Estimates from a network trained on simulations for real and hypothetical materials (not first-principles results).

CdAl2TeS6 (#15), 300 K by ML-r2SCAN meta-GGA → isotopically pure lattice thermal conductivity 1.8 W/(m K)